These calculated values have been blurred a little, so none is exact.

At the approximate r²SCAN level, the E_bind (Ge_Si[0] + V_Si[4-] -> (Ge_Si-V_Si)[4-], energy cost of separating the pair) for a Ge dopant on a Si site complexed with a missing Si atom in α-quartz silica (#154) (remark: Ge_Si–v_Si(-4) has rearranged away from the named sites; Ge_Si–v_Si(-4) may not be converged; Ge_Si–v_Si can rearrange into a lower defect; v_Si(-4) may not be converged) is 0.79 eV.
Q: What is the approximate PBE0 E_bind (Al_Ga[0] + N_O[4+] -> (Al_Ga-N_O)[4+], energy cost of separating the pair) for an Al dopant on a Ga site complexed with a N dopant on an O site in monoclinic gallium(III) oxide (remark: Al_Ga–N_O(+4) has rearranged away from the named sites; the host may rearrange around Al_Ga–N_O(+4))? A: -0.02 eV.
In the approximate HSE description of a C dopant on an O site complexed with a Si dopant on an Al site in α-aluminum oxide (remark: the host may rearrange around C_O–Si_Al(+7); C_O–Si_Al(+7) may not be converged; C_O(+6) may not be converged), the E_bind (C_O[6+] + Si_Al[+] -> (C_O-Si_Al)[7+], energy cost of separating the pair) is about -2.13 eV.
Density functional theory with approximate PBE0 puts the E_bind (Al_Hf[-] + Si_Hf[2-] -> (Al_Hf-Si_Hf)[3-], energy cost of separating the pair) for an Al dopant on a Hf site complexed with a Si dopant on a Hf site in baddeleyite-type hafnia (remark: some electrons of Al_Hf–Si_Hf(-3) may be the host's own; some electrons of Si_Hf(-2) may be the host's own) at -0.12 eV.
Applied to Ta on Hf's site next to interstitial O in HfZrO4 (Pc, an ordered alloy) (remark: the host may rearrange around Ta_Hf–O_i(+3); the host may rearrange around O_i(+2)), approximate HSE gives the E_bind (Ta_Hf[+] + O_i[2+] -> (Ta_Hf-O_i)[3+], energy cost of separating the pair) as about -0.1 eV.
We consider a Cl dopant on an O site complexed with a Ge dopant on a Zr site in baddeleyite (zirconium dioxide), for which the approximate HSE E_bind (Cl_O[+] + Ge_Zr[0] -> (Cl_O-Ge_Zr)[+], energy cost of separating the pair) is about 1.10 eV.
Approximate HSE puts the E_bind (B_Ga[0] + B_Ga[0] -> (B_Ga-B_Ga)[0], energy cost of separating the pair) for a B dopant on a Ga site complexed with a B dopant on a Ga site in cubic gallium arsenide at about -0.03 eV.
Applied to a Cl dopant on an O site complexed with a S dopant on an O site in β-gallium(III) oxide (remark: Cl_O–S_O(+5) may not be converged; S_O(+4) may not be converged; the host may rearrange around S_O(+4)), approximate r²SCAN gives the E_bind (Cl_O[+] + S_O[4+] -> (Cl_O-S_O)[5+], energy cost of separating the pair) as -0.99 eV.
For F on O's site next to Si on Hf's site in HfZrO4 (Pc, an ordered alloy) (remark: some electrons of Si_Hf(-2) may be the host's own), approximate PBE0 gives the E_bind (F_O[+] + Si_Hf[2-] -> (F_O-Si_Hf)[-], energy cost of separating the pair) as 0.3 eV.
The E_bind (La_Al[+] + H_i[+] -> (La_Al-H_i)[2+], energy cost of separating the pair) for a La dopant on an Al site complexed with interstitial H in corundum (aluminum oxide), according to approximate HSE, is about 0.4 eV.
